Estimates, from a fitted model

ML-estimated band gap [eV]
Pt1.02Te0.4S0.6 | 0.86
Li0.16Ag0.84InTe2 (lithium silver indium telluride) | 0.95
Sr3Al3As5 (strontium aluminum arsenide) | 1.50
Cs2ZnS2 (cesium zinc sulfide) | 4.03
ordered In1.5Ga4.5Sb0.5As6.5 | 0.91
Tl2GeMoI2O12 | 3.25
Ga0.95Al0.05N | 3.43
Al0.08Ga1.92CdS4 (aluminum gallium cadmium sulfide) | 3.46
Sb0.99InC0.01 (F-43m) | 0.16
Cu0.9H8Au0.1N2Cl4 | 2.61
NaHgN (sodium mercury nitride) | 0.72
P0.0036Cu1.92N0.1764O0.9 | 2.35
CsZr1.2W0.8O6 (cesium zirconium tungsten oxide) | 3.59
GaCo0.4V3.6Se8 | 0.19
CaY2NiO5 (calcium yttrium nickel oxide) (#71) | 2.68
Ce3CuSnS7 (cerium copper tin sulfide) | 1.97
Cd2PBiO6 | 3.34
SrCaGeSe4 | 2.38
Hg0.8Cd0.2O (mercury cadmium oxide) | 2.03
Zn4Sb2I3 | 2.07
Bi4Cr0.36Si2.64O12 | 3.59
Li7NbSb4 (lithium niobium antimonide) | 1.02
Cu2GeSe1.67S1.33 | 1.26
Ga4GeS7 | 3.22
VGd0.998Nd0.002O4 (vanadium gadolinium neodymium oxide) (#141) | 3.82
HBaBi5O9 | 2.61
Rb4ZrO4 (rubidium zirconium oxide) | 3.88
In0.1Ga0.96As0.9P0.04 | 1.31
TiTe0.2S1.8 (#164) | 0.26
Ga2GeP3 | 1.63
Rb0.25K0.75LiSe (rubidium potassium lithium selenide) | 3.21
LaCePb2S5 (lanthanum cerium lead sulfide) | 1.16